Estimated by a model fitted to DFT

Crystal; Space group; System; Theory; Result
SiC; P63mc; migration of interstitial Y, 4H, charge +3; estimated HSE06; migration barrier 2.52 eV
monoclinic HfO2; P21/c; one N atom in an interstitial position as a nearest neighbour of substitutional Sn on the Hf site; ML-HSE06; binding energy (positive if they attract) (Sn_Hf(0) + N_i(+1) → Sn_Hf–N_i(+1)) 0.26 eV
monoclinic ZrO2; -; boron at a zirconium site next to a Nb_Zr substitution; ML-HSE06; binding energy for B_Zr(-1) + Nb_Zr(0) → B_Zr–Nb_Zr(-1) 0.18 eV